According to ML-DFT-r2SCAN, the Ag host with F solute at T = 600 K has a ΔG_seg at grain boundaries of -0.61 eV.

At the ML-r²SCAN+rVV10 level, a-In–Ge–Se (11 at.% In, 27 at.% Ge and 62 at.% Se) (remark: a learned potential made the glass) shows an elastic modulus of 22.3 GPa.

According to ML-DFT-r2SCAN, Mg3MnSnBi3Ru3Rh2 (R3m) has a formation energy of -0.25 eV per atom.

At the ML-DFT-r2SCAN level, Ge3B2N6 (I-43m, cubic) shows an estimated band gap E_g of 3.49 eV.

At the ML-DFT-r2SCAN level, Ta7B2C6 (Immm, orthorhombic) shows a shear modulus of elasticity of 221 GPa.

According to ML-r²SCAN+rVV10, an orthorhombic Nb5B6(010)/hexagonal Cr2AlC(10-10) stack, lattice match 3 (remark: this method failed a lab check) has a W_sep of 3.25 J/m2.

According to ML-DFT-r2SCAN, Ra3Ag4O12 (Im-3m, cubic) has a shear modulus of elasticity of 54 GPa.

According to ML-DFT-r2SCAN, Mg6AuBi2 (P-62m) has a shear modulus of elasticity of 18.6 GPa.

At the ML-r²SCAN+rVV10 level, the (001) surface of Au3Ga(NO2)4(NO3)16 (P-1) shows a surface energy of 0.21 J/m2.

At the ML-DFT-HSE06 level, Sr8Pt8Te8SO47 (P1, triclinic) shows an estimated band gap E_g of 3.48 eV.

At the ML-DFT-r2SCAN level, the (201) face of Ti4ScInGa2 (P4/mmm, tetragonal) shows a work function of 3.91 eV.

At the ML-DFT-r2SCAN level, Zn and Ta on each other's sites in Ta10Zn6C (P-31m) (charge: 0) shows a formation energy of a close antisite pair of 1.65 eV.

According to ML-DFT-r2SCAN, a neutral missing Sr atom (v_Sr) in SrMgGe (Pnma, orthorhombic) (μ_Sr at the Sr-rich limit) has an energy of formation of 2.36 eV.

According to ML-r²SCAN+rVV10, MoSSe monolayer (S side down) on a ZrSiS electrode has a work of separation without relaxation of 0.31 J/m2.

According to ML-DFT-HSE06, In2Sb4Se8S (Cm) has an optical permittivity ε_opt of 12.0.

At the ML-r²SCAN+rVV10 level, the (011) face of FeNi5Pt6 (Immm, orthorhombic) shows a work function of 4.81 eV.

At the ML-r²SCAN+U+rVV10 level, TlAgCoBr4 (I-4, tetragonal) shows an effective hole mass of 2.44 m0.

At the ML-r²SCAN+rVV10 level, Ba2SrZn (P4/mmm, tetragonal) shows a shear modulus of elasticity of 9.8 GPa.

At the ML-DFT-r2SCAN level, CoNi4Pt3 (P4/mmm, tetragonal) shows a bulk modulus B of 227 GPa.

At the ML-DFT-r2SCAN level, amorphous SiO2/HfO2 with an oxide layer of 50% Nd and 50% W (remark: a learned potential made the glass; this method failed a lab check; the HfO2 is largely crystalline) shows a V_th shift of -0.352 V.

According to an ML model of the study of adsorption in HSE06+D4 (starting from r²SCAN's structures), the (201) face of La4Sn2Ge (P-42m, tetragonal) has a ΔE_ads of O (HSE06-D4) of -2.96 eV.

According to ML-DFT-r2SCAN, Zr/Mg site exchange in MgZr3N (C2/m, monoclinic) (charge: 0) has a formation energy of a close antisite pair of 1.24 eV.

At the ML model of the study of adsorption in HSE06 (starting from r²SCAN's structures) level, the (100) face of Mg3Al2Cd6In2P4N6 (I-4, tetragonal) shows a hybrid-DFT (HSE06) adsorption energy for *O of -0.20 eV.

According to ML-r²SCAN with HSE06 band edges, ErSb in contact with AlSb(001) (remark: this method failed a lab check; 4f levels left out) has an n-type barrier height of 1.04 eV.

According to ML-DFT-HSE06, the (102) face of SrAgSF (P4/nmm, tetragonal) (from the bulk band edges) has an ionization potential of 4.98 eV.

At the ML-r²SCAN+rVV10 level, a fcc Au(111)/cubic VN(100) stack (remark: this method failed a lab check) shows a W_sep of 1.43 J/m2.

At the ML-r²SCAN+rVV10 level, two-layer LiNbCl6 (remark: this method failed a lab check) shows a work of separation W_sep of 0.215 J/m2.

According to ML-r²SCAN+rVV10, the (210) face of NdZr2TeS (Pnma, orthorhombic) has a surface energy of 1.14 J/m2.

According to ML-DFT-r2SCAN, Ta6Nb6CrO33 (C2, monoclinic) (remark: without LO-TO splitting) has a top zone-centre optical mode of 1011 cm^-1.

According to ML-DFT-r2SCAN, the (20-1) face of La3NiZn (C2/m, monoclinic) has a work function of 2.80 eV.

According to ML-DFT-r2SCAN, a dilute In solute in Rh (Fm-3m) has a ΔH_sol (elemental solute reference) of -0.41 eV.

According to ML-DFT-HSE06, the (101) face of K2LiAlP2 (Ibam, orthorhombic) (from the bulk band edges) has an ionization potential of 3.94 eV.